Surrogate-model predictions for possibly hypothetical materials (not calculations)

Crystal, Symmetry, Functional, K/μ
La6In3Si2As6Rh14, P1, ML-r2SCAN meta-GGA, 2.7